Machine-learning estimates, not calculations

{"formula": "alpha-Al2O3", "sg": "R-3c", "case": "Li on Al's site next to Zn on Al's site", "xc": "estimated HSE06", "remark": "shallow levels aren't counted", "double acceptor level (-/2-) above Ev [eV]": 1.65}
{"formula": "HfZrO4", "sg": "Pc", "case": "O on Zr's site next to Y on Zr's site, an ordered alloy", "xc": "ML-estimated HSE06", "remark": "shallow levels aren't counted", "triple acceptor level (2-/3-) above Ev [eV]": 3.38}
{"formula": "Si", "case": "defect pair of a substitutional Cd atom and a substitutional Se atom", "xc": "surrogate HSE06", "complex binding energy for (Cd_Si-Se_Si)^{×} formed from Cd_Si′ + Se_Si^{•} (energy cost of separating the pair) [eV]": 2.31}
{"formula": "β-Ga2O3", "case": "defect pair of a substitutional Re impurity at the Ga site and a Ga-site vacancy", "xc": "ML-HSE06", "complex binding energy for (Re_Ga-V_Ga)′′ formed from Re_Ga^{•} + V_Ga′′′ (energy cost of separating the pair) [eV]": 1.51}
{"formula": "HfO2", "sg": "Pca21", "case": "defect pair of Cu at an interstitial site and Cu at an interstitial site", "xc": "ML-estimated HSE06", "complex binding energy for (Cu_i-Cu_i)^{••••} formed from Cu_i^{••} + Cu_i^{••} (energy cost of separating the pair) [eV]": -0.49}
{"formula": "α-quartz O2Si", "sg": "P3221", "case": "defect pair of a substitutional Ca impurity at the Si site and Cr at an interstitial site", "xc": "estimated HSE06", "remark": "shallow levels aren't counted", "acceptor level (0/-) above Ev [eV]": 3.59}
{"formula": "sphalerite (SZn)", "case": "defect pair of a substitutional P impurity at the Zn site and a substitutional Ti impurity at the Zn site", "xc": "ML-predicted HSE06", "remark": "shallow levels aren't counted", "donor level (+/0) above Ev [eV]": 2.11}
{"formula": "4H-CSi", "case": "defect pair of a substitutional Mg impurity at the Si site and Cl at an interstitial site", "xc": "surrogate HSE06", "complex binding energy for (Mg_Si-Cl_i)^{×} formed from Mg_Si′ + Cl_i^{•} (energy cost of separating the pair) [eV]": 1.61}
{"formula": "N2OSi2", "sg": "Cmc21", "case": "defect pair of a substitutional As impurity at the O site and a substitutional B impurity at the Si site", "xc": "ML-predicted HSE06", "remark": "shallow levels aren't counted", "double acceptor level (-/2-) above Ev [eV]": 4.14}
{"formula": "bixbyite In2O3", "sg": "Ia-3", "case": "C on O's site next to Cl on O's site", "xc": "surrogate HSE06", "complex binding energy for (C_O-Cl_O)^{×} formed from C_O^{••} + Cl_O^{•} + 3 e⁻ (energy cost of separating the pair) [eV]": 0.11}
{"formula": "cubic Sc2O3", "sg": "Ia-3", "case": "interstitial Co next to interstitial Ni", "xc": "ML-HSE06", "complex binding energy for (Co_i-Ni_i)′ formed from Co_i′ + Ni_i^{×} (energy cost of separating the pair) [eV]": 0.64}
{"formula": "monoclinic O2Zr", "sg": "P21/c", "case": "defect pair of a substitutional Ga impurity at the Zr site and a substitutional In impurity at the Zr site", "xc": "ML-HSE06", "complex binding energy for Fermi level in the middle of the gap (energy cost of separating the pair) [eV]": -0.02}
{"formula": "antiferrodistortive O3SrTi", "case": "defect pair of a substitutional Lu impurity at the Sr site and a Sr-site vacancy", "xc": "estimated HSE06", "complex binding energy for Fermi level in the middle of the gap (energy cost of separating the pair) [eV]": -0.08}
{"formula": "GaN", "case": "defect pair of a substitutional Hf impurity at the Ga site and a substitutional Sn impurity at the Ga site", "xc": "ML-predicted HSE06", "complex binding energy for neutral pair from neutral constituents (energy cost of separating the pair) [eV]": -0.31}
{"formula": "BN", "sg": "F-43m", "case": "Cl migration by the vacancy mechanism, zinc-blende, on N's site, paired with a vacancy of N, charge +1", "xc": "surrogate r²SCAN", "migration barrier [eV]": 6.42}
{"formula": "zircon-type HfO4Si", "case": "diffusion of interstitial Fe, q = +2", "xc": "surrogate r²SCAN", "migration barrier [eV]": 0.66}